AlGaSb<sub>2</sub>(001)–Ca interface | ML-r2SCAN | interfacial energy σ: -2.77 J/m^2
β-Ga<sub>2</sub>O<sub>3</sub>(100)–Ru<sub>2</sub>B<sub>3</sub> interface | ML-r2SCAN | interfacial energy σ: 1.00 J/m^2
Pmn21 Ag3AsS4(110) on Pnma LaYO3(001) | ML-r2SCAN+rVV10 with HSE06 band edges | valence band lineup (Ag<sub>3</sub>AsS<sub>4</sub> measured from LaYO<sub>3</sub>): 0.62 eV
AgRu<sub>7</sub> in P-6m2, #187 | ML-r2SCAN | ΔH<sub>f</sub>: 0.14 eV per atom
CaCuScI<sub>2</sub>Se in Cmcm, #63, copper diffusing interstitially, ion charge: 1, path: the easiest | ML-r2SCAN+rVV10 on a learned potential's paths | activation barrier for hopping: 0.39 eV
AgCuInGaTe4 in I-4, V on Cu's site, in the growth that favours it most | ML-r2SCAN+rVV10 with HSE06 band edges (remark: further charges may be stable) | E<sub>form</sub> (E<sub>F</sub> at midgap): 1.40 eV
non-crystalline Mo<sub>0.74</sub>Zr<sub>0.13</sub>Ti<sub>0.09</sub>N<sub>0.04</sub> | ML-r2SCAN (remark: a learned potential made the glass; the modulus is about 15% above a fully relaxed glass's) | E-modulus: 137 GPa
strontium nickel molybdate in R3m, #160, (11-23) surface plane | ML-r2SCAN+U | surface energy γ: 1.15 J/m^2
KBiS<sub>2</sub>(10-14) on a Sr<sub>4</sub>As<sub>2</sub>O(101) substrate | ML-r2SCAN+rVV10 with HSE06 band edges | valence band lineup (KBiS<sub>2</sub> measured from Sr<sub>4</sub>As<sub>2</sub>O): -1.35 eV
RbVSi<sub>2</sub>S<sub>5</sub> in Pm, #6 | ML-r2SCAN | shear modulus: 13.4 GPa
a-Nb<sub>0.67</sub>Si<sub>0.33</sub> | ML-r2SCAN (remark: a learned potential made the glass) | low-frequency dielectric constant: 17.9
α-elemental chromium, dilute Ti impurity | ML-r2SCAN | ΔH<sub>sol</sub> (elemental solute reference): 0.39 eV
CrB(010)/Ga<sub>4</sub>GeO<sub>8</sub>(20-1) | ML-r2SCAN+rVV10 with HSE06 band edges (remark: this method failed a lab check) | electron barrier height: 0.50 eV
columbite-type zinc metavanadate, single Zn ↔ V site swap, charge: 0 | ML-r2SCAN | antisite pair formation energy (nearby sites): 1.64 eV
PuRu<sub>2</sub>Si<sub>2</sub> in I4/mmm, #139, (110) surface plane | ML-r2SCAN | surface energy γ: 1.98 J/m^2
Ba3Al5Si5Ir2 in Cmmm | ML-r2SCAN | room-temperature resistivity: 59 μΩ-cm
1L-BiOCl on an Al(110) electrode | ML-r2SCAN+rVV10 | work of separation without relaxation: 0.34 J/m^2
Gd<sub>2</sub>Zn<sub>3</sub>P<sub>6</sub>Pd<sub>3</sub>O<sub>24</sub> in Imma, #74 | ML-r2SCAN, without spin-orbit coupling, over all directions | electron effective mass: 4.8 mₑ
Rh<sub>5</sub>PdPt<sub>6</sub> in Immm, #71 | ML-r2SCAN | shear modulus: 101 GPa
Sr2Sb2O2Te3 in Pnnm, (101) surface, from the bulk band edges | ML-r2SCAN | ionisation energy: 4.23 eV
SrCuZrS3 in Cmcm, (010) surface | ML-r2SCAN | work function: 1.87 eV
non-crystalline Hf<sub>0.56</sub>Zn<sub>0.44</sub>O<sub>1.56</sub> | ML-r2SCAN (remark: a learned potential made the glass) | low-frequency dielectric constant: 17.5
K<sub>2</sub>ZrSi<sub>3</sub>O<sub>9</sub> in P6<sub>3</sub>/m, #176 | ML-r2SCAN | predicted band gap: 5.61 eV
Zn<sub>0.5625</sub>Mg<sub>0.4375</sub>S<sub>0.5</sub>Se<sub>0.5</sub>/Ge<sub>0.4375</sub>Si<sub>0.5625</sub> heterostructure on Zn<sub>0.875</sub>Cd<sub>0.125</sub>Se(001) | ML-HSE06 + spin-orbit coupling (remark: this method failed a lab check) | conduction band lineup (Si<sub>0.5625</sub>Ge<sub>0.4375</sub> measured from Zn<sub>0.5625</sub>Mg<sub>0.4375</sub>S<sub>0.5</sub>Se<sub>0.5</sub>): -0.42 eV